# Neural-network predictions for known or invented materials (not calculations)

KCrZrS4 (space group Pm), at 300 K by ML-r²SCAN -> isotopically pure lattice thermal conductivity 2.85 W/(m K)
Ca3Mg6P2N4 (space group R-3m) by ML-r²SCAN -> mean lattice thermal conductivity with one isotope of each element at 300 K by the Boltzmann equation in r2SCAN 7.0 W/(m K)
ZnAl2O4 (zinc aluminate) (space group Fd-3m), 300 K by ML-r²SCAN -> isotopically pure lattice thermal conductivity 30.1 W/(m K)
WMnSrO6 (space group P21/m), 300 K by ML-r²SCAN+U -> isotopically pure lattice thermal conductivity 4.9 W/(m K)